According to ML-r2SCAN, ErAu on AlP(110) has an interface energy of 0.11 J m⁻².
According to ML-r2SCAN, ZnO(0001) covered by YRh2 has an interface energy of -3.07 J m⁻².
At the ML-r2SCAN level, 4H-SiC(000-1) covered by Mg3La shows an interface energy of 1.09 J m⁻².
At the ML-r2SCAN level, V2Ga5 on SiGe(001) shows an interface energy of 1.06 J m⁻².